Values estimated by a neural network for possibly hypothetical materials (not first-principles results)

| formula | symmetry | theory | predicted band gap [eV] |
|---|---|---|---|
| cubic YSb6O8 | Pm-3 | ML-r2SCAN meta-GGA | 0.00 |
| La2Ni3ScGa4 | Cmc21 | ML-r2SCAN meta-GGA | 0.00 |
| cubic WCr4Ta | F-43m | ML-r2SCAN meta-GGA | 0.00 |
| rhombohedral HfSc7O4N4 | R-3m | ML-r2SCAN meta-GGA | 0.00 |